ML-r2SCAN gives Ti2FeMg (P21/m) a bulk modulus of 81 GPa.
ML-r2SCAN predicts that ScPd2Si2 (I4/mmm) has a bulk modulus of 148 GPa.
ML-r2SCAN+rVV10 gives BaGa2UCl8 (Pmmm) a bulk modulus of 21 GPa.
ML-r2SCAN+rVV10 predicts that La2CuSn (Pca21) has a bulk modulus of 55 GPa.
ML-r2SCAN+U gives Rb2MgFeO6 (Cm) a bulk modulus of 41 GPa.
ML-r2SCAN predicts that Zr3Sc21Mo6C26N4 (Pm) has a bulk modulus of 199 GPa.
ML-r2SCAN predicts that Pd3Ru3Ge2Si (P-62m) has a bulk modulus of 211 GPa.
ML-r2SCAN+rVV10 predicts that BaSn4PdAu3 (R3) has a bulk modulus of 79 GPa.
ML-r2SCAN predicts that Al2SiO5 (Cc) has a bulk modulus of 211 GPa.
ML-r2SCAN+U gives Fe2In4O9 (P-3c1) a bulk modulus of 187 GPa.
ML-r2SCAN predicts that YMg2 (Fd-3m) has a bulk modulus of 44 GPa.
ML-r2SCAN+rVV10 gives Ac2InTe (R-3m) a bulk modulus of 45 GPa.
ML-r2SCAN+rVV10 predicts that Pb2SI6 (R-3) has a bulk modulus of 14 GPa.
ML-r2SCAN gives Na2RuO4·H2O (P21) a bulk modulus of 41 GPa.
ML-r2SCAN predicts that In4GaSiSnGe4Bi (C2/m) has a bulk modulus of 51 GPa.
ML-r2SCAN gives CuSc2InS4 (R3m) a bulk modulus of 61 GPa.
ML-r2SCAN gives Y4Rh2IrZn (P4/mmm) a bulk modulus of 107 GPa.
ML-LDA predicts that YIr3Si2 (Imma) has a bulk modulus of 232 GPa.
ML-r2SCAN gives Au3Al2Bi (P-62m) a bulk modulus of 99 GPa.
ML-r2SCAN gives Ti3V3In4PtAu (P4/mmm) a bulk modulus of 114 GPa.
ML-PBEsol predicts that Ce2Cr2C3 (C2/m) has a bulk modulus of 168 GPa.
ML-r2SCAN predicts that Mg3ZrP4 (Cmmm) has a bulk modulus of 82 GPa.
ML-r2SCAN+U gives NiBrPtO6 (P-31c) a bulk modulus of 135 GPa.
ML-r2SCAN predicts that La2NiB10 (Pbam) has a bulk modulus of 183 GPa.